{"formula": "TlSr2SbO6", "sg": "P21/c", "xc": "ML-DFT (r2SCAN)", "valence-band hole effective mass [m_0]": 1.94}
{"formula": "TlPb2NpBr8", "sg": "P2/m, #10", "xc": "ML-r²SCAN+rVV10", "valence-band hole effective mass [m_0]": 8.3}
{"formula": "magnesium indium oxide", "sg": "Fd-3m, #227", "xc": "ML-DFT (r2SCAN)", "valence-band hole effective mass [m_0]": 3.2}
{"formula": "KAgCoI4", "sg": "P-1, #2", "xc": "ML-r²SCAN+U+rVV10", "valence-band hole effective mass [m_0]": 2.08}
{"formula": "MgZn3O4", "sg": "P-43m, #215", "xc": "ML-DFT (r2SCAN)", "valence-band hole effective mass [m_0]": 1.98}
{"formula": "AgMgPO4", "sg": "I-4", "xc": "ML-DFT (r2SCAN)", "valence-band hole effective mass [m_0]": 7.0}
{"formula": "rubidium tellurite", "sg": "C2/m, #12", "xc": "ML-DFT (r2SCAN)", "valence-band hole effective mass [m_0]": 5.7}
{"formula": "Rb2CdSiTe4", "sg": "I-42m, #121", "xc": "ML-r²SCAN+rVV10", "valence-band hole effective mass [m_0]": 0.89}
{"formula": "H12C14NClO8", "sg": "P3m1, #156", "xc": "ML-DFT (r2SCAN)", "valence-band hole effective mass [m_0]": 10.9}
{"formula": "La6Mg3In2Hg3Te18", "sg": "Amm2", "xc": "ML-r²SCAN+rVV10", "valence-band hole effective mass [m_0]": 0.77}
{"formula": "LiMo2O3(PO4)2", "sg": "P21/m", "xc": "ML-r²SCAN+U", "valence-band hole effective mass [m_0]": 6.5}
{"formula": "Li2BeGeS4", "sg": "I-4, #82", "xc": "ML-HSE06 with spin-orbit coupling where it matters, averaged at 300 K, over all directions", "HSE06 mean hole effective mass m_h* [m_0]": 0.89}
{"formula": "Th2Nb2O9", "sg": "C2221, #20", "xc": "ML-DFT (r2SCAN)", "valence-band hole effective mass [m_0]": 3.23}
{"formula": "Th2N2ClF", "sg": "R-3m, #166", "xc": "ML-r²SCAN+rVV10", "valence-band hole effective mass [m_0]": 1.77}
{"formula": "SiNiSnO4", "sg": "Pm, #6", "xc": "ML-r²SCAN+rVV10", "valence-band hole effective mass [m_0]": 1.68}
{"formula": "Rb2PbBr4", "sg": "Pmc21, #26", "xc": "ML-r²SCAN+rVV10", "valence-band hole effective mass [m_0]": 1.11}
{"formula": "Rb2Na7Sb3H6RhAu3", "sg": "P-1, #2", "xc": "ML-DFT (r2SCAN)", "valence-band hole effective mass [m_0]": 1.09}
{"formula": "Lu2CoGaO6", "sg": "Fm-3m", "xc": "ML-r²SCAN+U", "valence-band hole effective mass [m_0]": 3.8}
{"formula": "MgAlF5", "sg": "Immm, #71", "xc": "ML-DFT (r2SCAN)", "valence-band hole effective mass [m_0]": 5.2}
{"formula": "PbCu2Br6", "sg": "C2/m", "xc": "ML-r²SCAN+U+rVV10", "valence-band hole effective mass [m_0]": 2.87}
{"formula": "CaSrAg2P2", "sg": "P-3m1", "xc": "ML-r²SCAN+rVV10", "valence-band hole effective mass [m_0]": 0.177}
{"formula": "Ca2GaVH6", "sg": "P21/m, #11", "xc": "ML-r²SCAN+U", "valence-band hole effective mass [m_0]": 3.3}
{"formula": "Cs2NbOCl5", "sg": "I4mm, #107", "xc": "ML-r²SCAN+rVV10", "valence-band hole effective mass [m_0]": 2.73}
{"formula": "Rb4MgZn2S6", "sg": "P1", "xc": "ML-r²SCAN+rVV10", "valence-band hole effective mass [m_0]": 4.6}